Surrogate-model predictions

surrogate r2SCAN+rVV10 predicts that Ba3P2O8(0001) (R-3m)/SiGe(110) (F-43m) has a separation work of 0.3 J m-2. surrogate r2SCAN+rVV10 predicts that CoSi(110) covered by Ce(001) (remark: this method has passed no lab check, and failed one on pairs that react) has an ideal work of separation (W_sep) of 3.2 J m-2. surrogate r2SCAN+rVV10 gives corundum-structured Al2O3(0001) covered by Ce(111) (remark: this method failed a lab check: a work of adhesion's change between two substrates) an ideal work of separation (W_sep) of 2 J m-2. surrogate r2SCAN+rVV10 predicts that BaF2(110) (Fm-3m)/KBiS2(10-14) (R-3m) has a separation work of 0.6 J m-2. surrogate r2SCAN+rVV10 gives CoPt(001) (P4/mmm)/TaB2(0001) (P6/mmm) a separation work of 6 J m-2. surrogate r2SCAN+rVV10 gives SrMoO4(112) covered by Cd(0001) (remark: this method failed a lab check: a work of adhesion's change between two substrates) an ideal work of separation (W_sep) of 0.4 J m-2. surrogate r2SCAN+rVV10 predicts that Na(110) (Im-3m)/Mg3Nb6O11(11-20) (P-3m1) (remark: this method failed a lab check: work of separation) has a separation work of 1.3 J m-2. surrogate r2SCAN+rVV10 gives GaGeTe(0001) (R-3m)/Y2Si2O7(010) (C2/m) a separation work of 0.4 J m-2. surrogate r2SCAN+rVV10 predicts that CoAl(110) (Pm-3m)/La10Si8O3(10-10) (P6/mmm) has a separation work of 2.5 J m-2. surrogate r2SCAN+rVV10 predicts that FeNi(001) (P4/mmm)/GaN(110) (F-43m) (remark: this method failed a lab check: work of separation) has a separation work of 2.8 J m-2. surrogate r2SCAN+rVV10 gives Sb2Se3(101) (Pnma)/YSF(10-10) (P6_3/mmc) a separation work of 0.5 J m-2. surrogate r2SCAN+rVV10 gives CaTiO3(001) (Pnma)/Ag2BaSnSe4(001) (I222) a separation work of 0.4 J m-2.